Surrogate-model predictions

estimated r2SCAN gives the +1 state of the interstitial Mn atom in SiC (space group P63mc) (4H) a migration barrier of 3.27 eV.

surrogate HSE06 gives Sc substituting for Hf as a nearest neighbour of the Na_Hf substitutional defect in polar orthorhombic HfO2 a binding energy (positive if they attract) (Fermi level at the host's own trapped hole's level) of 0.24 eV.